Q: What does ML-r²SCAN give for Sc2Ba7B7ClO20 in P-1?
A: The longitudinal sound speed is 5.30 km/s.